ML-r²SCAN+rVV10 gives amorphous Ge58Si9Te33 (remark: a learned potential made the glass) a mass per unit volume of 5.17 g cm⁻³.